Estimates, from a fitted model

For each compound: ML-estimated out-of-plane lattice constant [Å]; ML-estimated bulk modulus [gigapascals]; ML-estimated Debye temperature [kelvins]; ML-estimated melting temperature [kelvin]; ML-estimated total thermal conductivity [W m⁻¹ K⁻¹]
hexagonal Pd3CoNaF9 (P-6c2, no. 188) 8.43, 62, 290, 950, 2.01
SbF2 (P-3m1) 5.94, 27.4, 210, 600, 1.84
tetragonal GaSbRh2 (I4/mmm, no. 139) 7.79, 160, 280, 1500, 15.0
rhombohedral Nb6.7Fe6.3 (R-3m, no. 166) 14.38, 212, 400, 1800, 10.3
ReN2I2O2 (R-3) 9.82, 13.2, 130, 540, 1.94
tetragonal PrNi0.711Pd0.079Bi1.98 (P4/nmm, no. 129) 9.87, 74, 190, 1300, 9.6
tetragonal SmSi2Cr2 (I4/mmm, no. 139) 11.06, 102, 410, 1900, 10.5
hexagonal Mg3Sr2Si (P63/mmc, no. 194) 12.36, 36.3, 310, 1100, 1.18
rhombohedral Sr8Y6OF32 (R-3, no. 148) 11.07, 83, 390, 1500, 2.71
tetragonal Al4MnEr2Ge2 (I4/mmm, no. 139) 19.85, 89, 330, 1400, 14.3
tetragonal MnCoLiF6 (P42/mnm, no. 136) 8.09, 61, 400, 1000, 2.43
hexagonal AlCoGd3S7 (P63, no. 173) 5.69, 68, 290, 1700, 1.21
tetragonal CeS2Co0.81Rh1.19C (I4/mmm, no. 139) 7.66, 114, 330, 1500, 3.18
hexagonal Cd5Ca (P6/mmm, no. 191) 4.106, 47.4, 220, 870, 50
hexagonal Ir0.81Os0.19 (P63/mmc, no. 194) 5.23, 362, 410, 2700, 106
hexagonal AlAg3Cs6Sb4 (P63/mmc, no. 194) 13.64, 16.5, 120, 870, 0.437